LiMgBN2 [I-4m2, no. 119] by ML-HSE06 with spin-orbit coupling where it matters, over all directions -> effective mass of electrons 0.47 mₑ
InGaZrCl6 [P312] by ML-r²SCAN+rVV10 -> effective mass of electrons 4.8 mₑ